Surrogate-model predictions

According to surrogate HSE06, the 1NN complex of P occupying one Te site with a single Ti atom replacing Zn in ZnTe (F-43m) has an equilibrium binding energy at mid-gap of 0.25 eV.
According to ML-predicted HSE06, the first-neighbour pair formed by a single As atom replacing O and the O vacancy in ceria (CeO2) has a binding energy with pair and constituents neutral of 1.81 eV.